Machine-learning estimates, not calculations

{"formula": "P4/nmm BiOF(001) on F-43m InP(100)", "xc": "ML-estimated r²SCAN+rVV10", "work of interfacial separation [J/m^2]": 0.46}
{"formula": "cubic CsPbF3 (110) covered by fcc Pd (110)", "xc": "ML-estimated r²SCAN+rVV10", "remark": "this method failed a lab check: work of separation", "work of interfacial separation [J/m^2]": 0.92}
{"formula": "orthorhombic BaI2 (100) covered by hexagonal Mg (10-10)", "xc": "ML-estimated r²SCAN+rVV10", "remark": "this method failed a lab check: work of separation", "work of interfacial separation [J/m^2]": 0.32}
{"formula": "Pnma HfSi(210) on Fd-3m YIr2(100)", "xc": "ML-estimated r²SCAN+rVV10", "work of interfacial separation [J/m^2]": 4.17}
{"formula": "hexagonal BeO (0001)A covered by hexagonal SrPd5 (0001)", "xc": "ML-estimated r²SCAN+rVV10", "remark": "this method failed a lab check: work of separation", "work of interfacial separation [J/m^2]": 1.52}
{"formula": "orthorhombic Ni2Ge (101) covered by orthorhombic YGe (010)", "xc": "ML-estimated r²SCAN+rVV10", "work of interfacial separation [J/m^2]": 2.9}
{"formula": "P-6m2 NbN(10-12) on Fd-3m MgAl2O4(100)", "xc": "ML-estimated r²SCAN+rVV10", "remark": "this method failed a lab check: work of separation", "work of interfacial separation [J/m^2]": 3.69}
{"formula": "tetragonal NaMgAs (101) covered by hexagonal PdTe (10-10)", "xc": "ML-estimated r²SCAN+rVV10", "remark": "this method failed a lab check: work of separation", "work of interfacial separation [J/m^2]": 0.65}